Q: What does ML-r2SCAN+rVV10 give for glassy Y0.68H0.32 (mass density 2.342 g cm⁻³) (remark: a learned potential made the glass)?
A: The Young's modulus is 59 GPa.

Q: What does ML-r2SCAN give for glassy Fe0.56Si0.11B0.33 (remark: a learned potential made the glass; the modulus is about 15% above a fully relaxed glass's)?
A: The Young's modulus is 213 GPa.

Q: What does ML-r2SCAN+rVV10 give for glassy Hf0.69La0.23Al0.08O1.845 (remark: a learned potential made the glass)?
A: The Young's modulus is 126 GPa.

Q: What does ML-r2SCAN+rVV10 give for glassy AlSiBOxNy (Al:Si:B = 58:30:12, O:N = 53:47) (remark: a learned potential made the glass)?
A: The Young's modulus is 174 GPa.

Q: What does ML-r2SCAN+rVV10 give for glassy SiAlOxNy (Si:Al = 92:8, O:N = 72:28) (remark: a learned potential made the glass)?
A: The Young's modulus is 117 GPa.

Task: estimate the ML-r2SCAN result for amorphous Fe63B22Co10Mo5 (remark: a learned potential made the glass; the modulus is about 15% above a fully relaxed glass's).
Answer: Young's modulus 182 GPa

Q: What does ML-r2SCAN+rVV10 give for glassy Se0.79S0.21 (remark: a learned potential made the glass)?
A: The Young's modulus is 10.8 GPa.

Q: What does ML-r2SCAN+rVV10 give for amorphous B42Cu27Ge26P5 oxide (remark: a learned potential made the glass)?
A: The Young's modulus is 46.6 GPa.

Task: estimate the ML-r2SCAN+rVV10 result for glassy As0.36Te0.37Se0.27 (remark: a learned potential made the glass).
Answer: Young's modulus 17.3 GPa

Q: What does ML-r2SCAN+rVV10 give for glassy As0.22Te0.24Se0.54 (remark: a learned potential made the glass)?
A: The Young's modulus is 15.5 GPa.

Task: estimate the ML-r2SCAN+rVV10 result for glassy In0.89Sn0.06Ge0.05O1.555 (remark: a learned potential made the glass).
Answer: Young's modulus 109 GPa

Q: What does ML-r2SCAN give for melt-quenched amorphous Fe0.59Co0.21B0.2 (remark: a learned potential made the glass; the modulus is about 15% above a fully relaxed glass's)?
A: The Young's modulus is 177 GPa.